Formula & Space group & Case & Theory & Remark & Result \\
\hline
Al$_{0.1875}$Ga$_{0.8125}$As$_{0.0625}$Sb$_{0.9375}$/gallium antimonide grown on GaSb(001) & - & - & ML-HSE06 with spin–orbit coupling & this method failed a lab check & hole barrier from Al$_{0.1875}$Ga$_{0.8125}$As$_{0.0625}$Sb$_{0.9375}$ into GaSb -0.11 eV \\
CuCrAlS$_{3}$ & Cm & - & ML-r²SCAN and HSE06 & - & static relative permittivity 9.0 \\
Sr$_{3}$VIn$_{2}$O$_{6}$ & P$\bar{3}$m1 & - & ML-r2SCAN meta-GGA & - & predicted band gap 0.00 eV \\
Na$_{6}$Mg$_{3}$Si$_{2}$Sn & P4$_{1}$2$_{1}$2 & Na$_{\mathrm{i}}$ center, at the chemical potential limit most favorable to the defect & ML-r²SCAN with HSE06 band edges & further charges may be stable & formation energy ΔE$_{f}$ with the Fermi level at the center of the bandgap 0.95 eV \\